Estimates from a network trained on simulations for known or invented materials (not simulated directly)

crystal	space group	method	result
NbMnO4	P-1	ML-r²SCAN+U	net moment 0.000 μB per atom
Y2LaN3	P61	ML-r²SCAN	density 5.61 g/cm³
Ba2Ca12Cd9TeH44	Amm2	ML-r²SCAN	Debye temperature 402 K
C12H8Br2N2O2Ru	Pc	ML-HSE	predicted band gap with spin-orbit coupling 3.14 eV